Machine-learning estimates, not calculations

Formula & Functional & Remark & Result \\
\hline
tetragonal Mo3B2(110) on orthorhombic SnS(100) & ML-predicted r2SCAN+rVV10 & this method failed a lab check: work of separation & work of interfacial separation 2.37 J m-2 \\
tetragonal MoO2(101) on TiO2(101) [I41/amd] & ML-predicted r2SCAN+rVV10 & this method failed a lab check: work of separation & work of interfacial separation 1.69 J m-2 \\
β-Ag2MoO4(111) on hexagonal BN(0001) & ML-predicted r2SCAN+rVV10 & - & work of interfacial separation 0.37 J m-2 \\
Pnnm InS(010) on R-3m NaLuS2(0001) & ML-predicted r2SCAN+rVV10 & - & work of interfacial separation 0.46 J m-2 \\
TiAl(101) in contact with SrMoO4(001) (scheelite type) & ML-predicted r2SCAN+rVV10 & this method failed a lab check: a work of adhesion's change between two substrates & work of separation (WoS) 1.39 J m-2 \\
P-4m2 Si3Ge(110) [diamond structure (100)] on P4mm BaTiO3(100) & ML-predicted r2SCAN+rVV10 & - & work of interfacial separation 1.92 J m-2 \\
tetragonal CuAl2(101) on orthorhombic GeSe(100) & ML-predicted r2SCAN+rVV10 & this method failed a lab check: work of separation & work of interfacial separation 0.74 J m-2 \\
hexagonal Mg(10-11) on tetragonal AgAlSe2(101) & ML-predicted r2SCAN+rVV10 & this method failed a lab check: work of separation & work of interfacial separation 1.17 J m-2 \\
trigonal Ta2C(01-11) on hexagonal Ru(0001) & ML-predicted r2SCAN+rVV10 & - & work of interfacial separation 4.75 J m-2 \\
hexagonal AuSn(10-11) on trirutile MgSb2O6(100) & ML-predicted r2SCAN+rVV10 & this method failed a lab check: work of separation & work of interfacial separation 1.25 J m-2 \\
I4/mmm TiAl3(101) on C2/m NbAs2(20-1) & ML-predicted r2SCAN+rVV10 & - & work of interfacial separation 2.81 J m-2 \\
hexagonal Cr2AlC(10-10) on WC-type MoP(0001) & ML-predicted r2SCAN+rVV10 & - & work of interfacial separation 3.22 J m-2 \\